At the ML-r2SCAN with HSE06's shift level, a-W0.61Ca0.33Si0.06O2.28 (remark: a learned potential made the glass; this method failed a lab check) shows an estimated band gap energy by the Tauc method of 4.5 eV.